Machine-learning estimates, not calculations

hexagonal La2O3, Ga_La substitutional defect and a vacancy on the O sublattice side by side; ML-estimated HSE06 (remark: shallow levels aren't counted); -2/-3 ionization level above the VBM: 4.92 eV
θ-Al2O3, In_Al substitutional defect in the first coordination shell of an interstitial C atom; ML-predicted HSE06; complex binding energy with E_F at mid-gap: 0.14 eV
β-Ga2O3, vanadium at an interstitial site adjacent to a Ga self-interstitial; surrogate HSE06; pair binding energy for (Ga_i-vanadium_i)^{+} formed from Ga_i^{+} + vanadium_i^{0} (> 0 is attractive): 0.89 eV
wurtzite BeO, F_O-Lu_Be pair; surrogate HSE06; binding energy of the 0 complex: 3.26 eV
Ge [Fd-3m], Y interstitial in the +3 charge state, diamond-cubic; ML-r2SCAN; migration barrier: 1.32 eV
4H-SiC, interstitial C and Ru at a site normally held by C side by side; ML-HSE06; binding energy of the +1 complex: 2.85 eV
α-quartz SiO2 [P3221], nearest-neighbour configuration of I substituting for O and N on the O sublattice; ML-HSE06 (remark: shallow levels aren't counted); transition level below conduction band (+1/0): 4.92 eV
tetragonal GeO2, V_Ge-Cr_i pair; surrogate HSE06 (remark: shallow levels aren't counted); location of ε(+1/0) above the valence band edge: 1.16 eV
monoclinic HfO2 [P21/c], In on Hf's site next to interstitial C; ML-HSE06; fixed-charge binding energy for In_Hf(-1) + C_i(+1) → In_Hf–C_i(0): 0.6 eV
monoclinic ZrO2 [P21/c], Ta on Zr's site next to interstitial Zr; surrogate HSE06; defect-pair binding energy for Ta_Zr(+1) + Zr_i(+4) → Ta_Zr–Zr_i(+5): -0.48 eV
wurtzite AlN, Mn on Al's site next to interstitial Ni; ML-HSE06; equilibrium binding energy at mid-gap: 1.13 eV
InGaAs2, interstitial Sr atom carrying total charge +2, ordered zinc-blende; ML-HSE06; activation energy for migration: 1.23 eV
rock-salt MgO, nearest-neighbour pair of one Be atom in place of a host Mg atom and the K interstitial; ML-estimated HSE06; binding energy (positive if they attract) (Fermi level at the conduction band's bottom): 1.21 eV
zircon-type ZrSiO4, vanadium diffusing interstitially, q=+2; estimated HSE; migration barrier: 0.57 eV
Y3Al5O12 [Ia-3d], hafnium migration by the interstitial mechanism, garnet, charge 0; ML-predicted r2SCAN; diffusion barrier: 1.1 eV
crystalline InGaZnO4, with Ga and Zn ordered in rows, Cd-on-Zn substitution directly beside the Ca_In substitutional defect; surrogate HSE06; binding energy (positive if they attract) (between neutral defects): 0.14 eV
bulk hexagonal BN, complex of the V_N defect and substitutional Cd on the B site at nearest-neighbour separation; ML-estimated HSE06; pair binding energy at total charge 0: 4.93 eV
wurtzite GaN, Hf on Ga's site next to interstitial F; ML-estimated HSE06 (remark: shallow levels aren't counted); position of the +1/0 level above the VBM: 0.23 eV
InP [F-43m], migration of interstitial S, zinc-blende, charge -2; ML-r2SCAN; kinetic barrier to long-range diffusion: 1.12 eV
hcp Ti, I_Ti-V_Ti pair; ML-estimated r2SCAN; rate-limiting migration barrier: 0.92 eV
zinc-blende CdTe, +1 state of Te-site F with an adjacent Te vacancy; estimated HSE06; migration energy: 1.67 eV
bixbyite In2O3, nearest-neighbor pair of Y on the In site and Sc substituting for In; estimated HSE06; binding energy (positive if they attract) (Sc_In(0) + Y_In(0) → Sc_In–Y_In(0)): 0.05 eV
HfZrO4 [Pc], complex of lanthanum substituting for zirconium and substitutional silicon on the zirconium sublattice, an ordered alloy; ML-predicted HSE06; association energy for La_Zr(-1) + Si_Zr(+1) → La_Zr–Si_Zr(0): 0.66 eV
hafnon, HfSiO4, complex of lutetium substituting for hafnium and scandium substituting for silicon; ML-predicted HSE06 (remark: shallow levels aren't counted); transition level for 0/-1 relative to the VBM: 0.8 eV
C [Fd-3m], Al migration by the vacancy mechanism, diamond-cubic, on C's site, paired with a vacancy of C, charge +1; ML-predicted r2SCAN; long-range migration barrier: 8.78 eV
anatase TiO2, interstitial Ni atom with charge +3; ML-estimated r2SCAN; activation energy for migration: 0.89 eV
fluorite CaF2, Li_Ca-V_F complex; surrogate HSE06 (remark: shallow levels aren't counted); transition level above valence band (+1/0): 0.92 eV
zinc-blende GaP, complex of substitutional silver on the gallium sublattice and a Te_P substitution; estimated HSE06; binding energy (positive if they attract) (between neutral defects): 2.6 eV
LaAlO3, Mn_i with charge +2, rhombohedral; ML-predicted r2SCAN; migration barrier: 1.55 eV
bulk 2H-MoS2, complex of O replacing a S atom and a Mo atom at an interstitial site; ML-HSE06; binding energy of the neutral pair: 0.38 eV
zinc-blende GaSb, Sr on Ga's site next to a vacancy of Sb; ML-predicted HSE06; energy lowering upon pairing, Sr_Ga(-1) + v_Sb(-1) → Sr_Ga–v_Sb(-2): 0.78 eV
cubic ZnS, Ag on Zn's site next to interstitial Be; ML-estimated HSE06; energy lowering upon pairing, Ag_Zn(-1) + Be_i(0) → Ag_Zn–Be_i(-1): 0.41 eV